Surrogate-model predictions

Crystal, System, Theory, Binding energy at E_F = the valence band's top [eV]
argutite (GeO2), Be on Ge's site next to C on O's site, ML-HSE06, 3.72